| Formula | Symmetry | System | Theory | Result |
|---|---|---|---|---|
| Ba(AsF$_6$)$_2$ | P-1, No. 2 | - | ML-r2SCAN+rVV10 | bulk modulus B 26.6 GPa |
| Ra$_5$Sb$_2$Te | Cmcm, No. 63 | - | ML-r2SCAN+rVV10 | estimated bandgap 0.00 eV |
| Mg$_3$Zn$_{11}$O$_{14}$ | Cm, No. 8 | - | ML-r2SCAN+rVV10 | CBM effective mass 0.269 m_0 |
| LiSiNbO5 | P21/c | (100) surface | ML-r2SCAN+rVV10 | E$_{surf}$ 1.11 J m-2 |